Crystal  Functional  Remark  Formation energy E_f [eV atom⁻¹]
amorphous As10Si3Se87  ML-r²SCAN+D3  a learned potential made the glass  0.03
melt-quenched amorphous arsenic-sulfur (64 at.% As and 36 at.% S)  ML-r²SCAN+D3  a learned potential made the glass  0.03
melt-quenched amorphous germanium-silicon-tellurium-selenium (9 at.% Ge, 18 at.% Si, 32 at.% Te and 41 at.% Se)  ML-r²SCAN+D3  a learned potential made the glass  -0.16
melt-quenched amorphous arsenic-antimony-selenium-sulfur (34 at.% As, 30 at.% Sb, 10 at.% Se and 26 at.% S)  ML-r²SCAN+D3  a learned potential made the glass  -0.03
melt-quenched amorphous Si21.7Ta8.4Sc6.6O41.1N22.1  ML-r2SCAN meta-GGA  a learned potential made the glass  -2.31
melt-quenched amorphous gallium-germanium-antimony-tellurium (6 at.% Ga, 40 at.% Ge, 11 at.% Sb and 43 at.% Te)  ML-r²SCAN+D3  a learned potential made the glass  0.02
melt-quenched amorphous Ge25.3Sc4.8Ti4.1O65.9  ML-r2SCAN meta-GGA  a learned potential made the glass  -2.39
amorphous Y35Sb34Sc31 oxide  ML-r2SCAN meta-GGA  a learned potential made the glass  -2.96
amorphous As18Te43Ga39  ML-r²SCAN+D3  a learned potential made the glass  -0.24
melt-quenched amorphous La18.6Al12.3Mg11.4O57.7  ML-r2SCAN meta-GGA  a learned potential made the glass  -3.26
amorphous As76Al24 oxide  ML-r2SCAN meta-GGA  a learned potential made the glass  -2.15
melt-quenched amorphous germanium-arsenic-tellurium-selenium (37 at.% Ge, 29 at.% As, 25 at.% Te and 9 at.% Se)  ML-r²SCAN+D3  a learned potential made the glass  0.06